According to ML-DFT-r2SCAN, cubic K₂Bi₅I₃O₁₀ (space group Fd3̄m) (calculated at 300 K) has a lattice thermal conductivity κ_pure of isotopically pure material of 0.79 W/(m K). At the ML-HSE06+SOC level, Ge/Zn₀.₈₇₅Cd₀.₁₂₅S₀.₃₁₂₅Se₀.₆₈₇₅, pseudomorphic on GaAs₀.₂₅P₀.₇₅(110) (remark: this method failed a lab check) shows a conduction band offset of the second layer with respect to the first layer of 0.18 eV. At the ML-r2SCAN+rVV10 level, BL LiAlP₂S₆ (remark: this method failed a lab check) shows an interlayer separation energy of 0.230 J/m². According to ML-r2SCAN+rVV10, amorphous C59Ti21Hf15Nb5 oxide (remark: a learned potential made the glass) has a formation energy per atom (E_form) of -2.68 eV/atom. According to ML-DFT-r2SCAN, a neutral vacancy on the O sublattice (v_O) in orthorhombic SrV₃O₇ (space group Pmmn) (O-rich growth conditions) has an E_form of 4.67 eV. At the ML-r2SCAN+rVV10 level, K7RbBe3Te6O (space group P2) shows a modulus of elasticity in shear of 9.2 GPa. At the ML-r2SCAN with hybrid band edges level, amorphous Ti0.8Ta0.2O2.1 on GaSb (remark: a learned potential made the glass; this method failed a lab check) shows a ΔEc (insulator relative to the semiconductor) of 0.87 eV. At the ML model of a dielectric-dependent hybrid+SOC level, NaSbO₃/Ba₀.₅Pb₀.₅SnO₃, pseudomorphic on CaZr₀.₅Ge₀.₅O₃(001) (remark: this method failed a lab check) shows a conduction band offset of the second layer with respect to the first layer of 0.69 eV. According to ML-r2SCAN with HSE06 band edges, the LaRh₂/AlN(0001̄) metal-semiconductor junction (remark: this method failed a lab check) has an Ec − EF at the interface of 2.63 eV. At the ML-r2SCAN0 level, trigonal La₂₄HgZr₅O₃₆ (space group P3̄) shows a heat of formation of -3.38 eV/atom. According to ML-DFT-r2SCAN, the crystalline RuTi/HfSiO₄ interface (remark: a learned potential made the glass; this method failed a lab check) has an EWF of 4.23 eV. According to ML-DFT-r2SCAN, orthorhombic NbP₂ (space group Cmcm) has an average linear thermal expansion coefficient at 300 K of 7.3 ppm/°C. At the ML-r2SCAN+rVV10 level, rhombohedral LiZn₃ScSe₅ (space group R3m) shows a heat of formation of -1.19 eV/atom. At the ML-DFT-r2SCAN level, Sc6NiAg2 (space group P-62m) shows a bulk modulus K of 75 GPa. At the ML-DFT-r2SCAN level, tetragonal ScRu₂Si (space group P4/mmm) shows a predicted energy gap of 0.00 eV. At the ML-DFT-HSE06 level, trigonal Ba₄Ca₂Y₂CdTe₉ (space group P3̄m1) shows a predicted energy gap of 0.00 eV. At the ML-DFT-r2SCAN level, amorphous Ca₆₅La₂₄Ti₁₁ (remark: a learned potential made the glass) shows a mass density ρm of 2.69 g/cc. At the ML model of a dielectric-dependent hybrid+SOC level, β-Al₁.₂₅Ga₀.₇₅O₃/β-Ga₂O₃, pseudomorphic on β-Ga₂O₃(001) (remark: this method failed a lab check) shows a valence band offset of the first layer with respect to the second layer of -0.18 eV. At the ML-DFT-HSE06 level, monoclinic Ba₂Sr₂V₂O₉ (space group P2₁/m) shows a high-frequency dielectric constant of 3.29. According to an ML model of the study of adsorption in HSE06+D4 (starting from r2SCAN's structures), the (010) surface of Cs3InP2 (space group Ibam) has an energy of adsorption of CO from the D4-corrected HSE06 hybrid functional of -0.45 eV. According to ML-DFT-r2SCAN, the orthorhombic YAlSi(001) surface (space group Pnma) has a workfunction of 3.90 eV. According to ML-DFT-r2SCAN, monoclinic Sc₃InGa₂Te₃S₆ (space group P2₁) has a directionally averaged lattice thermal conductivity κl at 300 K for a monoisotopic composition (Peierls–Boltzmann equation, r2SCAN) of 2.16 W/(m K). According to ML-r2SCAN+rVV10, amorphous B42Si34Fe14Ti10 oxide (remark: a learned potential made the glass) has a mass density ρm of 2.48 g/cc. At the ML-DFT-HSE06 level, the triclinic Li₂F₅(102̄) surface (space group P1̄) (from the bulk band edges) shows an ionisation energy of 10.23 eV. According to ML-DFT-r2SCAN, hexagonal BaSrRuTaO₆ (space group P6₃/mmc) has a heat of formation of -2.72 eV/atom. At the ML-r2SCAN+rVV10 with HSE06 band edges level, a film of hexagonal Hf(0001) on trigonal SiO₂(101̄0) (remark: this method failed a lab check) shows an Ec − EF at the interface of 2.59 eV. According to ML-DFT-r2SCAN, Pt5Se2 (space group C2/c) has a r2SCAN plasma frequency of 2.78 eV. According to ML-DFT-r2SCAN, the (210) surface of K8LiAg7Bi8Cl40 (space group C2) has a specific surface energy of 0.16 J/m². At the ML-DFT-r2SCAN level, Ca in Ta at 600 K shows a ΔG_seg (bulk → GB) of -1.18 eV. At the ML-r2SCAN with HSE06 band edges level, a vacancy on the Ti sublattice (VTi) in rhombohedral AlTiO₃ (space group R3̄) (remark: further charges may be stable) shows a charge-state transition level (0/−1) referenced to the VBM of 1.04 eV. According to ML-DFT-HSE06, a Sn substitutional on P (SnP) in monoclinic RhSbP (space group P2₁/c) (remark: further charges may be stable) has a charge-state transition level (0/−1) referenced to the VBM of 0.00 eV. According to ML-DFT-r2SCAN, amorphous W₆₄Ti₁₉Si₁₇ (remark: a learned potential made the glass; the modulus is about 15% above a fully relaxed glass's) has a Young's modulus of 207 GPa.